Task: estimate the ML-r²SCAN+rVV10 result for AgH3Au3C3SN2 in P-1.
Answer: me* 0.41 mₑ

Q: What does ML-r²SCAN+rVV10 give for amorphous Sb15Te56Ga29 (remark: a learned potential made the glass)?
A: The E is 26.6 GPa.

Task: estimate the ML-DFT-r2SCAN result for LiCl in P6_3/mmc, No. 194.
Answer: ΔEf -2.08 eV atom⁻¹

Task: estimate the ML model of a dielectric-dependent hybrid with spin–orbit coupling result for LiTaO3/BaZr0.75Ti0.25O3 on SrZr0.5Hf0.5O3(001) (remark: this method failed a lab check).
Answer: band offset VBM(LiTaO3) − VBM(BaZr0.75Ti0.25O3) 0.27 eV

Task: estimate the ML model of the study of adsorption in HSE06 (starting from r²SCAN+rVV10's structures) result for Zr2ZnGa2(130) in Fdd2, No. 43.
Answer: DFT-HSE06 adsorption energy of atomic hydrogen -1.01 eV

Task: estimate the ML-DFT-r2SCAN result for TaIr30Pt4W3 in C2, No. 5.
Answer: shear modulus μ 202 GPa

Q: What does ML-r²SCAN+rVV10 give for Cm AlGa3N4(010) [wurtzite (11-20)] on Cmcm La3TaO7(001) (remark: this method failed a lab check)?
A: The ideal work of separation (W_sep) is 1.74 J/m2.

Task: estimate the ML-r²SCAN+rVV10 result for monolayer ZrS2 on HfSiS.
Answer: unrelaxed work of adhesion 0.27 J/m2

Task: estimate the ML-HSE06 with spin–orbit coupling result for the GaAsP (P fraction 0.4375)/GaAsP (P fraction 0.625) heterojunction, coherently strained to (110)-oriented GaAs (remark: this method failed a lab check).
Answer: band offset VBM(GaAs0.5625P0.4375) − VBM(GaAs0.375P0.625) 0.05 eV

Task: estimate the ML-HSE06 with spin–orbit coupling result for the InGaAs (In fraction 0.5)/InAlAs (In fraction 0.8125) heterojunction, coherently strained to (001)-oriented InP (remark: this method failed a lab check).
Answer: band offset CBM(In0.8125Al0.1875As) − CBM(In0.5Ga0.5As) 0.08 eV

Q: What does ML-r²SCAN+rVV10 give for amorphous Al35Sn32W19Co14 oxide (remark: a learned potential made the glass)?
A: The E is 105 GPa.

Task: estimate the ML-r²SCAN and r²SCAN+rVV10 result for Mg3Mn8Zn12Cd2Te20S5 in Pm, No. 6.
Answer: high-frequency relative permittivity 6.95

Q: What does ML-r²SCAN+rVV10 give for C22H30N4O12As3 in P-1, No. 2?
A: The hole effective mass mh* is 14.6 mₑ.

Task: estimate the ML-r²SCAN+D4 result for the (001) surface of Sc4O3SCl4 in Pm.
Answer: E_surf 0.08 J/m2

Task: estimate the ML-r²SCAN+rVV10 result for a dilute Cr impurity in Bi in R-3m, No. 166.
Answer: solution energy referenced to the solute's elemental chemical potential 1.63 eV

Task: estimate the ML model of a dielectric-dependent hybrid with spin–orbit coupling result for the PbZr0.5Sn0.5O3/Ba0.5Sr0.5ZrO3 heterojunction, coherently strained to (001)-oriented Ba0.5Pb0.5SnO3 (remark: this method failed a lab check).
Answer: band offset VBM(PbZr0.5Sn0.5O3) − VBM(Ba0.5Sr0.5ZrO3) 1.02 eV

Task: estimate the ML-r²SCAN+rVV10 with HSE06 band edges result for cubic C(100) with an AlInP2(100) [zincblende (110)] overlayer.
Answer: band offset VBM(AlInP2) − VBM(C) -0.27 eV

Task: estimate the ML-DFT-r2SCAN result for AgRu on ZrO2, interfacial oxygen 7 nm⁻² (remark: a learned potential made the glass).
Answer: unrelaxed W_sep 2.40 J/m2

Q: What does ML-DFT-r2SCAN give for Y5ScN6(11-2) in C2/m, No. 12?
A: The workfunction is 2.86 eV.

Q: What does ML-DFT-r2SCAN give for a dilute La solute in Pa in P63/mmc?
A: The solution energy referenced to the solute's elemental chemical potential is 0.50 eV.

Q: What does ML-DFT-r2SCAN give for CaNb4O11 in P6_322, No. 182 (for T = 300 K)?
A: The isotopically pure lattice thermal conductivity is 1.88 W m-1 K-1.

Task: estimate the ML-DFT-HSE06 result for a vanadium-on-germanium antisite in GeV2O7 in Pa-3, No. 205 (remark: further charges may be stable).
Answer: E(-/0) - E_VBM 2.97 eV

Task: estimate the ML-r²SCAN+rVV10 result for Hf–Zr–O glass (32 at.% Hf, 1.3 at.% Zr and 66.7 at.% O) (remark: a learned potential made the glass).
Answer: per-atom formation energy -3.73 eV atom⁻¹

Q: What does ML-HSE06 with spin–orbit coupling give for the InGaP (In fraction 0.5625)/Cd0.0625Mg0.9375S0.8125Te0.1875 heterojunction, coherently strained to (001)-oriented InP (remark: this method failed a lab check)?
A: The band offset CBM(Cd0.0625Mg0.9375S0.8125Te0.1875) − CBM(In0.5625Ga0.4375P) is 0.66 eV.

Q: What does ML-DFT-r2SCAN give for ZnK2HfF8 in P2/m?
A: The predicted bandgap energy is 6.39 eV.

Q: What does ML-DFT-r2SCAN give for La4Fe3CuSi4 in I4mm, No. 107?
A: The ΔEf is -0.49 eV atom⁻¹.

Task: estimate the ML-r²SCAN+U result for Fe2VO5 in Pnnm.
Answer: predicted bandgap energy 0.83 eV

Q: What does ML-r²SCAN+rVV10 give for In–Al–Sn–O glass (25.9 at.% In, 6.2 at.% Al, 6.6 at.% Sn and 61.3 at.% O) (remark: a learned potential made the glass)?
A: The density (d) is 6.36 g/cm³.

Q: What does ML-r²SCAN+rVV10 with HSE06 band edges give for In(101)/PbF2(110) (fluorite type)?
A: The ΦBn is 1.96 eV.

Task: estimate the ML-r²SCAN+rVV10 with HSE06 band edges result for P212121 BaSiO3(001) on Fm-3m Rb2S(110), fit 3.
Answer: band offset VBM(BaSiO3) − VBM(Rb2S) -2.15 eV

Task: estimate the ML-DFT-r2SCAN result for Sc6Sn5S in C2/m, No. 12.
Answer: electrical resistivity at 300 K 43.9 micro-ohm cm

Q: What does ML-r²SCAN+rVV10 give for Ti9Al8Se3O36 in P2_1/c, No. 14?
A: The hole effective mass mh* is 5.7 mₑ.